Properties predicted by machine learning for known or invented materials (not calculations)

crystal & space group & method & bulk modulus [GPa] \\
\hline
SnZnK$_{2}$Se$_{4}$ & No. 121 & ML-r2SCAN meta-GGA & 25 \\
Ca$_{3}$LiSiSe$_{3}$ & No. 217 & ML-r2SCAN meta-GGA & 44 \\
SrCd$_{2}$P$_{2}$O$_{8}$ & No. 14 & ML-r2SCAN meta-GGA & 69 \\
Ge$_{6}$ThTe$_{8}$ & No. 164 & ML-r²SCAN+D4 & 30 \\
RhGa$_{3}$InUGd$_{9}$ & No. 115 & ML-r2SCAN meta-GGA & 58 \\
ZnZrHfO$_{5}$ & No. 194 & ML-r2SCAN meta-GGA & 171 \\
La$_{3}$FeSn$_{2}$F$_{20}$ & No. 1 & ML-r2SCAN meta-GGA & 46 \\
Sc5TiB6CN2 & P3m1 & ML-r2SCAN meta-GGA & 206 \\
Nb2VO6 & Cmm2 & ML-r²SCAN+U+rVV10 & 189 \\
Pd7Ag & Pmmm & ML-r2SCAN meta-GGA & 171 \\
InPSe3S & P1 & ML-r²SCAN+rVV10 & 24 \\
Bi$_{3}$NaK$_{6}$O$_{5}$ & No. 2 & ML-r2SCAN meta-GGA & 22 \\
Au$_{3}$Sr & No. 166 & ML-r2SCAN meta-GGA & 75 \\
EuNaRb$_{2}$Cl$_{6}$ & No. 225 & ML-r²SCAN+rVV10 & 25 \\
Nb$_{2}$SrBa$_{2}$As$_{4}$ & No. 31 & ML-r2SCAN meta-GGA & 48 \\
NaAu3Si2 & Imm2 & ML-r2SCAN meta-GGA & 83 \\
Ir2Pt3Al & P4/mmm & ML-r2SCAN meta-GGA & 281 \\
NaMoFeSe4 & P4122 & ML-r2SCAN meta-GGA & 41 \\
Sn$_{2}$GaCa$_{2}$ & No. 12 & ML-r2SCAN meta-GGA & 43 \\
Ni$_{3}$Sc$_{4}$Y$_{2}$Ge$_{4}$B$_{8}$ & No. 156 & ML-r2SCAN meta-GGA & 143 \\
InMo2S4 & R-3m & ML-r2SCAN meta-GGA & 42 \\
PaCrRa$_{2}$O$_{6}$ & No. 225 & ML-r²SCAN+U & 149 \\
CuNaTe & No. 194 & ML-r2SCAN meta-GGA & 37 \\
Ru$_{2}$Ta$_{3}$Ca$_{2}$O$_{7}$ & No. 51 & ML-r2SCAN meta-GGA & 197 \\
ZrPtZnIn & F-43m & ML-r2SCAN meta-GGA & 141 \\
Ag$_{3}$Ac$_{5}$ & No. 130 & ML-r2SCAN meta-GGA & 35 \\
Ta11Nb6InC9S14 & P63/mmc & ML-r2SCAN meta-GGA & 71 \\
Ag$_{3}$Pd$_{3}$Mg$_{2}$ & No. 47 & ML-r2SCAN meta-GGA & 114 \\
Pt$_{8}$NbSc$_{3}$ & No. 1 & ML-r2SCAN meta-GGA & 204 \\
Ba$_{4}$As$_{2}$S & No. 9 & ML-r²SCAN+rVV10 & 36 \\
Ga$_{4}$Ag$_{2}$Pd & No. 12 & ML-r²SCAN+rVV10 & 94 \\
Bi$_{2}$ZnCa$_{2}$ & No. 36 & ML-r²SCAN+rVV10 & 37 \\